1. CsNbGeAu (space group Cmcm), (010) surface: ML-r2SCAN meta-GGA surface energy 0.14 J/m²